- glassy tellurium titanium oxynitride (Te0.67Ti0.33O1.021N0.653): ML-r2SCAN meta-GGA (remark: a learned potential made the glass) static dielectric constant 25.3